Please note that all values here are machine-learned estimates of the indicated method's results, not actual calculations or measurements. Some random noise has been added.

Checked the estimated r2SCAN relaxed separation work for V-ended VB2(0001) (aluminium diboride structure) covered first with 5.8 H atoms per square nanometre and then with In(101) (remark: not checked against measurements) and got about 1.88 J/m².
In this work, the dopant segregation energy (positive if the dopant prefers the semiconductor interior to every interface site) for an interstitial Ni atom at an interface site in the RhGa/Si(001) stack (remark: an idealized interface) at the estimated r2SCAN level is -1.36 eV.
With exchange and correlation described by estimated HSE06, the neutral-state binding energy for a complex of Li at an interstitial site and one Hf atom in an interstitial position at nearest-neighbour separation in SiGe, ordered as zinc blende (the real alloy is random) is 0.93 eV.
The predicted binding energy (separated minus paired, all defects neutral) for Si (Fd-3m) with the S-on-Si substitution sitting right next to the Zr interstitial, using estimated HSE06, is 1.32 eV.
The predicted neutral-interstitial binding energy for the defect in silicon made by adding one Li atom in an interstitial position to a vacancy with three C on neighbouring lattice sites, using estimated HSE06, is about 3.02 eV.
Result for the Mo_i defect at an interface site in the Ca5Ge3 (relaxed from COD 1525750)/Si(110) stack (remark: an idealized interface), estimated r2SCAN level, interface segregation energy: -1.9 eV.
Turning to the Mo_i defect at the interface between Mo3Ge and Si(111) (remark: an idealized interface), the estimated r2SCAN solute segregation energy (energy with the dopant at its preferred interface site less that with it in the semiconductor) amounts to -3.0 eV.
Estimated r2SCAN+rVV10 predicts the interfacial work of separation (both surfaces relaxed, impurity retained by the one that binds it more strongly) for Cu(111) on Ta-ended TaN(0001) (tungsten carbide structure) with B at a dose of 7.7e14 cm^-2 trapped beneath the film (remark: this method has passed no lab check, and failed one on pairs that react) to be 3.8 J/m².
The capture energy (drop in energy on adding one neutral interstitial to the neutral cluster) that estimated HSE06 assigns to an interstitial C atom added to a single BV defect in Si is about 5.1 eV.
Estimated HSE06 | a single F interstitial and a single Zn interstitial on neighbouring sites in CdTe | binding energy (separated minus paired, all defects neutral) | 2.0 eV
Method: estimated HSE06; property: complex binding energy (sum of the two neutral formation energies minus that of the neutral pair); structure: the first-neighbour pair formed by interstitial Cl and substitutional Zn on the Al site in LaAlO3; value: 0.9 eV.
